Estimated by a model fitted to DFT

At the surrogate hybrid DFT (HSE06) level, Fe on Ga's site next to N on As's site in zinc-blende GaAs in F-43m shows an association energy (positive if bound) for neutral pair from neutral constituents of 0.24 eV.
At the estimated hybrid DFT (HSE06) level, the Zn_Y–Ba_Y pair in bixbyite Y2O3 (remark: shallow levels aren't counted) shows a (0/-1) thermodynamic transition level above the valence band edge of 1.32 eV.
At the estimated hybrid DFT (HSE06) level, the V_Hf–N_O pair in baddeleyite-type HfO2 shows an association energy (positive if bound) for N_O′ + V_Hf′ ⇌ (N_O–V_Hf)′′ of 2.39 eV.
According to ML-hybrid DFT (HSE06), Pd on C's site next to Zn on C's site in 4H-SiC in P63mc has an association energy (positive if bound) for neutral pair from neutral constituents of 1.75 eV.
At the ML-predicted hybrid DFT (HSE06) level, Ag on Zn's site next to As on O's site in wurtzite ZnO in P63mc (remark: shallow levels aren't counted) shows a (+2/0) thermodynamic transition level above the valence band edge of 1.05 eV.
At the ML-estimated hybrid DFT (HSE06) level, vanadium in an interstitial position complexed with F incorporated on the O sublattice in hexagonal La2O3 in P-3m1, no. 164 shows an association energy (positive if bound) for F_O^• + vanadium_i^× ⇌ (F_O–vanadium_i)^• of 0.09 eV.
At the estimated hybrid DFT (HSE06) level, vacancy-mediated Lu diffusion on the Si sublattice in Si (-2 charge state) shows a migration barrier of 2.59 eV.
According to surrogate hybrid DFT (HSE06), the Cu_Zr–Cl_O pair in zircon-type ZrSiO4 has an association energy (positive if bound) for neutral pair from neutral constituents of 6.74 eV.
At the surrogate hybrid DFT (HSE06) level, Cd on Ga's site next to interstitial C in wurtzite GaN in P63mc shows an association energy (positive if bound) for Cd_Ga′ + C_i^• ⇌ (Cd_Ga–C_i)^× of 0.98 eV.
According to ML-hybrid DFT (HSE06), La on Mo's site next to Re on Mo's site in 2H-MoS2 in P63/mmc has an association energy (positive if bound) for La_Mo′ + Re_Mo^× ⇌ (La_Mo–Re_Mo)′ of 0.11 eV.
At the estimated hybrid DFT (HSE06) level, Fe on Si's site next to a vacancy of Si in β-Si3N4 in P63/m shows an association energy (positive if bound) for Fermi level at the valence band maximum of 1.03 eV.
According to ML-estimated DFT (r2SCAN), C migration by the interstitial mechanism in YOF in R-3m (rhombohedral, charge 0) has a migration barrier of 1.64 eV.
According to ML-predicted hybrid DFT (HSE06), the Mg_Si–Ge_Si pair in hafnon (HfSiO4) has an association energy (positive if bound) for Ge_Si^× + Mg_Si′ ⇌ (Ge_Si–Mg_Si)′ of 0.06 eV.
At the ML-hybrid DFT (HSE06) level, C on O's site next to interstitial Ni in rhombohedral LaAlO3 in R-3c (remark: shallow levels aren't counted) shows a (+3/+2) thermodynamic transition level below the conduction band edge of 3.06 eV.
At the surrogate hybrid DFT (HSE06) level, vanadium in an interstitial position complexed with Be in an interstitial position in sinoite (Si2N2O) (remark: shallow levels aren't counted) shows a (+3/+1) thermodynamic transition level above the valence band edge of 2.5 eV.
According to ML-hybrid DFT (HSE06), the N_i–Li_Al pair in AlN (remark: shallow levels aren't counted) has a (+2/+1) thermodynamic transition level above the valence band edge of 0.89 eV.